Estimates for ideal, clean interfaces

ML-r²SCAN+rVV10 predicts that Fm-3m ErAs(100) on Pm-3m HoHg(100) has a work of separation of 2 J/m².
ML-r²SCAN+rVV10 gives TiC (100) [Fm-3m]/PbClF (001) [P4/nmm] (remark: this method failed a lab check: work of separation) a work of separation of 0.35 J/m².
ML-r²SCAN+rVV10 gives the interface between Ag (001) and fluorite-type PbF2 (111) (remark: this method failed a lab check: a work of adhesion's change between two substrates) a work of separation of 0.58 J/m².
ML-r²SCAN+rVV10 gives the interface between Ce (001) and Ti-terminated orthorhombic perovskite-type CaTiO3 (010) (remark: this method failed a lab check: a work of adhesion's change between two substrates) a work of separation of 2.29 J/m².
ML-r²SCAN+rVV10 predicts that SiSe2 (100) [Ibam]/Ca2SnO4 (010) [Pbam] has a work of separation of 0.32 J/m².
ML-r²SCAN+rVV10 predicts that Pnma Co2Si(101) on Pm-3m YMg(110) has a work of separation of 3.48 J/m².
ML-r²SCAN+rVV10 gives Nb2GaC (0001) [P63/mmc]/V3Si (111) [Pm-3n] a work of separation of 4.31 J/m².
ML-r²SCAN+rVV10 gives the interface between La (111) and orthorhombic perovskite-type SrHfO3 (001) (remark: this method failed a lab check: a work of adhesion's change between two substrates) a work of separation of 1.64 J/m².
ML-r²SCAN+rVV10 predicts that YGe3 (010) [Cmcm]/CaSe (100) [Fm-3m] (remark: this method failed a lab check: work of separation) has a work of separation of 0.69 J/m².
ML-r²SCAN+rVV10 predicts that Nb3Ge (100) [Pm-3n]/LaAlO3 (11-20) [R-3c] (remark: this method failed a lab check: work of separation) has a work of separation of 1.89 J/m².
ML-r²SCAN+rVV10 predicts that NbB2 (10-11) [P6/mmm]/CdSe (110) [F-43m] (remark: this method failed a lab check: work of separation) has a work of separation of 0.93 J/m².
ML-r²SCAN+rVV10 gives Co (10-10) [P63/mmc]/HoS (100) [Fm-3m] a work of separation of 2.42 J/m².